formula; space group; theory; estimated band gap [eV]
RbRe3VCl11; I-42m; ML-DFT-HSE06; 2.09
BaMg7Te2P4; C2/c; ML-DFT-HSE06; 1.94
Li3Ag3Te4As2S2; Pmn21; ML-DFT-HSE06; 1.02
YCrAs3; Pbcm; ML-DFT-HSE06; 0.00
LiBiSi2O6; C2/c; ML-G0W0 with spin-orbit coupling; 5.65
BaLa2S4; Cm; ML-HSE06+D3; 2.68
ordered Na0.5Li0.5BaF3; Cmm2; ML-DFT-HSE06; 8.81
AlSb3O6; Pbca; ML-DFT-HSE06; 3.29
MnSe3O9; Cc; ML-DFT-HSE06; 3.45
ordered Mg0.5Hg0.5Ag2SnTeSe3; P-1; ML-GW (G₀W₀@HSE06); 1.15
Ca2SiS4; P21; ML-DD-r2SCANH with spin-orbit coupling; 4.78
Li12MnO7; R-3m; ML-DFT-HSE06; 4.34